compound & symmetry & case & theory & result \\
\hline
STeW & P-3m1, No. 164 & - & ML-r2SCAN+D4 & mean lattice thermal conductivity with one isotope of each element at 300 K by the Boltzmann equation in r2SCAN 39 W/(m K) \\
CaNa2S6Sn2 & Pm, No. 6 & - & ML-r2SCAN meta-GGA & mean lattice thermal conductivity with one isotope of each element at 300 K by the Boltzmann equation in r2SCAN 1.57 W/(m K) \\
CuO7Y3 & Cmcm, No. 63 & - & ML-r2SCAN meta-GGA & mean lattice thermal conductivity with one isotope of each element at 300 K by the Boltzmann equation in r2SCAN 3.3 W/(m K) \\
Se6Sr2Tl2U & C2/m, No. 12 & - & ML-r2SCAN+rVV10 & mean lattice thermal conductivity with one isotope of each element at 300 K by the Boltzmann equation in r2SCAN 0.81 W/(m K) \\
Mg2AgAsSe4 & P-1 & temperature: 300 & ML-r2SCAN+rVV10 & mean lattice thermal conductivity with one isotope of each element at 300 K by the Boltzmann equation in r2SCAN 0.94 W/(m K) \\
Hf3O18SnSr7 & Pna2_1, No. 33 & evaluated at temperature T = 300 K & ML-r2SCAN meta-GGA & isotopically pure lattice thermal conductivity 1.77 W/(m K) \\
Ca2O6SbV & P2_1/c, No. 14 & evaluated at temperature T = 300 K & ML-r2SCAN meta-GGA & isotopically pure lattice thermal conductivity 7.1 W/(m K) \\
AgAlBe2Ga2S7 & C2/c, No. 15 & - & ML-r2SCAN+rVV10 & mean lattice thermal conductivity with one isotope of each element at 300 K by the Boltzmann equation in r2SCAN 3.4 W/(m K) \\
O7Te2Tm2 & Fd-3m, No. 227 & evaluated at temperature T = 300 K & ML-r2SCAN+U & isotopically pure lattice thermal conductivity 2.01 W/(m K) \\
SnBeTe2 & I-42d & - & ML-r2SCAN meta-GGA & mean lattice thermal conductivity with one isotope of each element at 300 K by the Boltzmann equation in r2SCAN 3.8 W/(m K) \\
Sr2CaPbSe4 & P4/mmm & temperature: 300 & ML-r2SCAN+rVV10 & mean lattice thermal conductivity with one isotope of each element at 300 K by the Boltzmann equation in r2SCAN 3.9 W/(m K) \\
Na4Si2SnSr2Te6 & R3m, No. 160 & - & ML-r2SCAN meta-GGA & mean lattice thermal conductivity with one isotope of each element at 300 K by the Boltzmann equation in r2SCAN 0.63 W/(m K) \\
ScGaTeO6 & P321 & temperature: 300 & ML-r2SCAN meta-GGA & mean lattice thermal conductivity with one isotope of each element at 300 K by the Boltzmann equation in r2SCAN 9.3 W/(m K) \\
AlF4 & P2_1/c, No. 14 & evaluated at temperature T = 300 K & ML-r2SCAN+U+rVV10 & isotopically pure lattice thermal conductivity 7.3 W/(m K) \\
AlAs4Ba2GaSr & Cm, No. 8 & evaluated at temperature T = 300 K & ML-r2SCAN+rVV10 & isotopically pure lattice thermal conductivity 1.85 W/(m K) \\
CuKTe3U & Cmcm, No. 63 & temperature: 300 & ML-r2SCAN+rVV10 & mean lattice thermal conductivity with one isotope of each element at 300 K by the Boltzmann equation in r2SCAN 1.33 W/(m K) \\
Bi4Sn2Nb2O13 & C2221 & temperature: 300 & ML-r2SCAN meta-GGA & mean lattice thermal conductivity with one isotope of each element at 300 K by the Boltzmann equation in r2SCAN 1.02 W/(m K) \\
ClOTm & P4/nmm, No. 129 & temperature: 300 & ML-r2SCAN+D4 & mean lattice thermal conductivity with one isotope of each element at 300 K by the Boltzmann equation in r2SCAN 5.7 W/(m K) \\
As2OS2 & P-1, No. 2 & - & ML-r2SCAN+rVV10 & mean lattice thermal conductivity with one isotope of each element at 300 K by the Boltzmann equation in r2SCAN 1.95 W/(m K) \\
Rb2CdZrO4 & Pc & at 300 K & ML-r2SCAN meta-GGA & isotopically pure lattice thermal conductivity 1.02 W/(m K) \\
spinel Al2MgS4 & - & evaluated at temperature T = 300 K & ML-r2SCAN meta-GGA & isotopically pure lattice thermal conductivity 10.9 W/(m K) \\
BeFeI5 & P2_1/c, No. 14 & evaluated at temperature T = 300 K & ML-r2SCAN+U & isotopically pure lattice thermal conductivity 0.43 W/(m K) \\
RbH6Si12C12O3I & P-1, No. 2 & temperature: 300 & ML-r2SCAN meta-GGA & mean lattice thermal conductivity with one isotope of each element at 300 K by the Boltzmann equation in r2SCAN 11.4 W/(m K) \\
Cs2PtSe8Te8 & P-4b2, No. 117 & temperature: 300 & ML-r2SCAN+rVV10 & mean lattice thermal conductivity with one isotope of each element at 300 K by the Boltzmann equation in r2SCAN 0.267 W/(m K) \\